This document contains no calculations or measurements, only machine-learned estimates of what each named method would give. Some random noise has been added.

We report the estimated r2SCAN interface segregation energy (referenced to the dopant inside the semiconductor, negative if the best interface site attracts it) for an extra Ag atom between lattice sites located at the Si(001)/amorphous AlO1.29N0.14 boundary (remark: an idealized interface; a learned potential made the glass) as about -1.01 eV.
Within the estimated r2SCAN approximation, the work of separation after relaxation for Ag(001) bonded to ZrO2(-111) (baddeleyite structure) with Mg at a dose of 5.6e14 cm^-2 in between (remark: not checked against measurements) takes the value 1.00 J/m².
Checked the estimated HSE06 trapping energy (energy released when the neutral cluster binds one more neutral interstitial) for interstitial Ta added to a vacancy with one Ga on neighbouring lattice sites in germanium and got about 3.56 eV.
With exchange and correlation described by estimated r2SCAN, the work of separation (relaxed separated slabs minus the joined interface, per unit area, with the impurity on its preferred side) for a film of Pt3Sn(111) on rutile-type MgF2(101) with Cr at an areal density of 3.0 nm^-2 at the interface (remark: not checked against measurements) is 0.4 J/m².
As for one Re atom in place of a host Ge atom immediately neighbouring Al on the Ge sublattice in SiGe, the neutral-state binding energy with estimated HSE06 comes out at 0.4 eV.
We report the estimated HSE06 complex binding energy (sum of the two neutral formation energies minus that of the neutral pair) for the Nb_i defect and a vacancy on the O sublattice side by side in Ga2O3 (C2/m) as 1.72 eV.
System: the first-neighbour pair formed by a single Cu atom replacing Si and the Zr_Si substitutional defect in SiGe, ordered as zinc blende (the real alloy is random); functional: estimated HSE06; neutral-pair binding energy (positive when the pair is more stable than its separate neutral parts): about 0.84 eV.
Estimated relaxed work of adhesion for Pb(001) on Mo2C(101) (ζ-Fe2N structure) with 3.9 atoms of Mn per square nanometre between them (remark: this method has passed no lab check, and failed one on pairs that react) (estimated r2SCAN+rVV10): about 2.1 J/m².
Applied to an interstitial Ti atom at the interface that Si(110) forms with Pt3In (remark: an idealized interface), estimated r2SCAN gives the best-site segregation energy as -1.9 eV.
The estimated HSE06 number for the pair binding energy (energy of the isolated neutral defects minus that of the neutral pair) of Li at a site normally held by Mo paired with F occupying one S site at nearest-neighbour distance in monolayer MoS2 is about 2.65 eV.
Within estimated r2SCAN+rVV10, the relaxed interfacial work of separation for the Ca(111)/aluminium diboride-type ScB2(10-11) interface with an amount of O equivalent to 1.33 ML (remark: this method has passed no lab check, and failed one on pairs that react) comes to 1.2 J/m2.
Checked the estimated HSE06 pairing energy (isolated neutral defects minus neutral pair, positive if bound) for a defect pair in SiGe, ordered as zinc blende (the real alloy is random) with a single S interstitial next to Cd occupying one Ge site and got about 1.03 eV.
The separation energy per unit area (after relaxation, impurity kept on the side that minimizes the energy) that estimated r2SCAN assigns to an interface holding a sheet density of 1.1e15 Cl atoms per cm² between Sb(0001) and rock salt-type NaCl(001) (remark: not checked against measurements) is 0.16 J/m².
With the estimated HSE06 functional, the binding energy (separated minus paired, all defects neutral) for a pair of adjacent defects in ZrSiO4 (I41/amd) comprising an interstitial Li atom and substitutional Sn on the Zr site works out to 0.9 eV.
Next is one Cu atom in an interstitial position paired with one As atom in place of a host Ge atom at nearest-neighbour distance in Ge, where estimated HSE06 puts the neutral binding energy (referenced to the two isolated neutral defects, positive if pairing is favoured) at 0.3 eV.
